# Machine-learning estimates for possibly hypothetical materials (not simulated directly)

BaZr on amorphous HfO2 with 4.5 O/nm² between them by ML-r²SCAN (remark: a learned potential made the glass; this method failed a lab check) => effective work function 3.25 eV